Estimated by a model fitted to DFT

At the ML-r2SCAN+rVV10 level, the ZnCr2O4(110)/BaZnF4(010) interface shows an ideal work of separation (W_sep) of 0.9 J/m². According to ML-r2SCAN+rVV10, P4/mmm NbIr(110) on I4/m Zr5Te4(110) has an ideal work of separation (W_sep) of 2.3 J/m². At the ML-r2SCAN+rVV10 level, the Ti(0001)/RhSi(001) interface (remark: this method has passed no lab check, and failed one on pairs that react) shows a separation work of 4.3 J/m². At the ML-r2SCAN+rVV10 level, the Cu2GeTe3(121)/NdGa2(0001) interface shows an ideal work of separation (W_sep) of 2.2 J/m². According to ML-r2SCAN+rVV10, the Ga2Se3(010)/SrCN2(01-12) interface has an ideal work of separation (W_sep) of 0.9 J/m². At the ML-r2SCAN+rVV10 level, the Al(001)/TiAl-terminated Ti3AlC(001) interface (remark: this method has passed no lab check, and failed one on pairs that react) shows a separation work of 2.5 J/m². At the ML-r2SCAN+rVV10 level, the PdTe(10-10)/SrF2(110) interface (remark: this method failed a lab check: work of separation) shows an ideal work of separation (W_sep) of 0.3 J/m². At the ML-r2SCAN+rVV10 level, the CoGa(111)/MgO(100) interface (remark: this method failed a lab check: work of separation) shows an ideal work of separation (W_sep) of 0.9 J/m².